Estimated by a model fitted to DFT

At the estimated r2SCAN+rVV10 level, scheelite-type CaZnF4(101)/cubic Mg2Sn(110) shows an ideal work of separation (W_sep) of 1.59 J/m². According to estimated r2SCAN+rVV10, TaN(10-11) [P-62m]/rhombohedral PtTe(0001) has an ideal work of separation (W_sep) of 1.12 J/m². At the estimated r2SCAN+rVV10 level, β-Mo2N(100)/cubic VN(100) shows an ideal work of separation (W_sep) of 3.91 J/m². According to estimated r2SCAN+rVV10, monoclinic NbSe3(10-1)/bcc W(100) has an ideal work of separation (W_sep) of 2.47 J/m².